Estimates for ideal, clean interfaces

estimated r2SCAN+rVV10 predicts that the PtSe2(0001)/cubic BN(110) interface (remark: this method failed a lab check: work of separation) has a work per unit area to separate the interface into two free surfaces of 0.32 J m⁻².
estimated r2SCAN+rVV10 gives the ZnSiO3(100)/LaCrO3(110) interface a work per unit area to separate the interface into two free surfaces of 1.8 J m⁻².
estimated r2SCAN+rVV10 gives the Na(110)–B-ended MgB2(10−14) interface (remark: this method has passed no lab check, and failed one on pairs that react) a reversible work per unit area to separate the interface into two free surfaces of 1.11 J m⁻².
estimated r2SCAN+rVV10 predicts that Co(0001) on Ti2N(111) (anti-rutile structure) (remark: this method has passed no lab check, and failed one on pairs that react) has a reversible work per unit area to separate the interface into two free surfaces of 3.65 J m⁻².
estimated r2SCAN+rVV10 gives the AuSn4(001)/trigonal GeO2(10-10) interface (remark: this method failed a lab check: work of separation) a work per unit area to separate the interface into two free surfaces of 1.72 J m⁻².
estimated r2SCAN+rVV10 predicts that the Y3Ge5(001)/KLaS2(10-14) interface (remark: this method failed a lab check: work of separation) has a work per unit area to separate the interface into two free surfaces of 0.61 J m⁻².
estimated r2SCAN+rVV10 gives P-6m2 WC(11-20) on P4/mcc TaTe4(100) a work per unit area to separate the interface into two free surfaces of 1.49 J m⁻².
estimated r2SCAN+rVV10 gives Pm-3m NdCd(100) on P42/mnm MoO2(001) a work per unit area to separate the interface into two free surfaces of 3.38 J m⁻².
estimated r2SCAN+rVV10 gives the MnBi(10-10)/RuO2(110) interface a work per unit area to separate the interface into two free surfaces of 1.76 J m⁻².
estimated r2SCAN+rVV10 gives the TiN(100)/CaAgAs(10-10) interface (remark: this method failed a lab check: work of separation) a work per unit area to separate the interface into two free surfaces of 1.11 J m⁻².
estimated r2SCAN+rVV10 gives the ZrRh3(100)/LaRhO3(001) interface (remark: this method failed a lab check: work of separation) a work per unit area to separate the interface into two free surfaces of 3.43 J m⁻².
estimated r2SCAN+rVV10 gives the BP(100)/Ba2ZrO4(001) interface a work per unit area to separate the interface into two free surfaces of 1.34 J m⁻².
estimated r2SCAN+rVV10 predicts that the Pt6Si5(001)/Cd(0001) interface has a work per unit area to separate the interface into two free surfaces of 1.97 J m⁻².
estimated r2SCAN+rVV10 predicts that the LaRh(010)/Mo3Te4(01-12) interface has a work per unit area to separate the interface into two free surfaces of 1.17 J m⁻².
estimated r2SCAN+rVV10 gives the ErMg(110)/Bi(0001) interface a work per unit area to separate the interface into two free surfaces of 1.52 J m⁻².
estimated r2SCAN+rVV10 gives P-3m1 ZrTe2(0001) on P-31c Ti3O(0001) a work per unit area to separate the interface into two free surfaces of 2.02 J m⁻².